These calculated values have been blurred a little, so none is exact

When Se replacing an As atom beside a C atom occupying an As site in zinc-blende GaAs (space group F-43m) is calculated with approximate HSE06, the neutral complex dissociation energy is 2.12 eV.
We ran approximate HSE06 on the Ge_Al-S_N complex in wurtzite AlN (space group P63mc) and found that its pair binding energy at total charge -1 is 1.19 eV.
We ran approximate HSE06 on an empty O lattice site next to a vacant O site in monoclinic ZrO2 (space group P21/c) and found that its pair binding energy at total charge +3 is -0.2 eV.
We ran approximate HSE06 on a Sn_Zn substitution beside substitutional copper on the zinc sublattice in wurtzite ZnO and found that its binding energy (positive if they attract) (between neutral defects) is 0.7 eV.
We ran approximate HSE06 on manganese substituting for gallium next to tin at a gallium site in alpha-GaN and found that its binding energy associated with Mn_Ga(+1) + Sn_Ga(+1) → Mn_Ga–Sn_Ga(+2) is -0.5 eV.
When Al in place of one Ga atom next to an Al atom occupying a Ga site in InGaZnO4 (space group P2/m) (an ordered alloy) is calculated with approximate HSE06, the E_B (neutral) is 0.46 eV.
We ran approximate HSE06 on a complex of Zn on the Sn site and a V_O vacancy in rutile SnO2 and found that its pair binding energy (Zn_Sn(-1) + v_O(+2) → Zn_Sn–v_O(+1)) is 1.88 eV.
We ran approximate HSE06 on Lu on Hf's site next to Ta on Hf's site in baddeleyite-type HfO2 and found that its stabilization energy of the pair in Lu_Hf(-1) + Ta_Hf(+1) → Lu_Hf–Ta_Hf(0) is 0.67 eV.
When Fe at an interstitial site as a nearest neighbour of the Ge_Si substitutional defect in Si-I is calculated with approximate HSE06, the energy lowering upon pairing, Ge_Si(0) + Fe_i(+1) → Ge_Si–Fe_i(+1) is -0.08 eV.
We ran approximate HSE06 on S occupying one P site directly beside an empty P lattice site in zinc-blende InP (space group F-43m) and found that its binding energy of the pair in charge state +2 is -0.31 eV.
When one Al atom in place of a host Si atom as a nearest neighbour of Al occupying one Si site in zircon, ZrSiO4 is calculated with approximate HSE06 (remark: the host may rearrange around Al_Si–Al_Si(+1)), the binding energy (attraction positive) for Al_Si(0) + Al_Si(+1) → Al_Si–Al_Si(+1) is 1.23 eV.
We ran approximate HSE06 on substitutional Mg on the Al sublattice beside C substituting for Al in α-Al2O3 (space group R-3c) and found that its binding energy for C_Al(+2) + Mg_Al(0) → C_Al–Mg_Al(+2) is 0.88 eV.
We ran approximate HSE06 on a vacancy on the C sublattice immediately neighbouring an empty C lattice site in diamond and found that its charge-neutral pair binding energy is 3.58 eV.
We ran approximate HSE06 on Al replacing a Si atom next to a H interstitial in hafnon (HfSiO4) and found that its complex binding energy with E_F at the conduction band's bottom is -0.33 eV.
When the F_O-K_Sn complex in alpha-SnO is calculated with approximate HSE06, the binding energy for E_F pinned at the conduction band's bottom is 0.94 eV.
When calcium in place of one lanthanum atom paired with an aluminum vacancy in rhombohedral perovskite LaAlO3 is calculated with approximate HSE06, the binding energy (positive if they attract) (Ca_La(-1) + v_Al(-3) → Ca_La–v_Al(-4)) is -0.54 eV.
When substitutional F on the O site with a vacancy on the O sublattice as its nearest neighbour in rutile (TiO2) is calculated with approximate HSE06 (remark: sensitive to the host's soft mode), the association energy for F_O(0) + v_O(+1) → F_O–v_O(+1) is 0.02 eV.
When the Mg_Cu-Na_Cu complex in cuprite Cu2O is calculated with approximate HSE06 (remark: the host may rearrange around Mg_Cu–Na_Cu(0)), the binding energy (positive if they attract) (between neutral defects) is 0.03 eV.
We ran approximate HSE06 on substitutional chlorine on the sulfur sublattice next to chlorine replacing a sulfur atom in 2H-MoS2 and found that its binding energy of the complex formed via Cl_S(0) + Cl_S(+1) → Cl_S–Cl_S(+1) is 0.22 eV.
We ran approximate HSE06 on the nearest-neighbour configuration of Si at a site normally held by Hf and the La-on-Hf substitution in HfZrO4 (space group Pc) (an ordered alloy) (remark: some electrons of La_Hf–Si_Hf(-3) may be the host's own; some electrons of Si_Hf(-2) may be the host's own) and found that its Fermi-level-dependent binding energy at the conduction band's bottom is -0.07 eV.
When N on the O site beside a F_O substitution in β-Ga2O3 is calculated with approximate HSE06, the Fermi-level-dependent binding energy at mid-gap is 0.53 eV.
We ran approximate HSE06 on Cd occupying one Ga site paired with the N_P substitutional defect at nearest-neighbour distance in zinc-blende GaP and found that its energy released by the reaction Cd_Ga(-1) + N_P(0) → Cd_Ga–N_P(-1) is 0.36 eV.
We ran approximate HSE06 on substitutional Al on the Sc sublattice paired with Al at a Sc site in C-type Sc2O3 and found that its binding energy of the +1 complex is 0.12 eV.
When Si on the Al site next to a vacant Al site in zinc-blende AlAs is calculated with approximate HSE06 (remark: Si_Al–v_Al can rearrange into a lower defect; v_Al can rearrange into a lower defect), the pair binding energy (Si_Al(+1) + v_Al(-3) → Si_Al–v_Al(-2)) is 0.92 eV.
When Cl at a site normally held by Te with Ag occupying one Cd site as its nearest neighbour in zinc-blende CdTe (space group F-43m) is calculated with approximate HSE06, the energy released by the reaction Ag_Cd(-1) + Cl_Te(+1) → Ag_Cd–Cl_Te(0) is 0.83 eV.
We ran approximate HSE06 on one F atom in place of a host O atom in the first coordination shell of a single Sr vacancy in antiferrodistortive SrTiO3 (remark: sensitive to the host's soft mode; the perfect host can distort, which the reference lacks) and found that its equilibrium binding energy at mid-gap is 0.32 eV.
When a S_O substitution beside hafnium in place of one silicon atom in α-quartz SiO2 is calculated with approximate HSE06, the fixed-charge binding energy (q = 0) is 0.39 eV.
When F on O's site next to a vacancy of O in Si2N2O (space group Cmc21) is calculated with approximate HSE06, the binding energy (positive if they attract) (F_O(+1) + v_O(0) → F_O–v_O(+1)) is -0.23 eV.
We ran approximate HSE06 on substitutional O on the S sublattice next to a H interstitial in tungstenite (WS2) (space group P63/mmc) and found that its binding energy (positive if they attract) (O_S(0) + H_i(+1) → O_S–H_i(+1)) is 1.03 eV.
When Be on Ga's site next to Zn on Ga's site in CuAu-I ordered InGaAs2 (space group P-4m2) (an ordered alloy) is calculated with approximate HSE06, the binding energy in the neutral charge state is -0.52 eV.
When the nearest-neighbour configuration of C occupying one N site and P at a site normally held by Si in β-Si3N4 (space group P63/m) is calculated with approximate HSE06 (remark: some electrons of C_N–P_Si(-4) may be the host's own; C_N–P_Si(-4) may not be converged; some electrons of P_Si(-3) may be the host's own), the reaction energy gain for C_N(-1) + P_Si(-3) → C_N–P_Si(-4) is -1.45 eV.
We ran approximate HSE06 on the B vacancy and the Be_B substitutional defect side by side in cubic BAs (space group F-43m) and found that its neutral binding energy is 0.85 eV.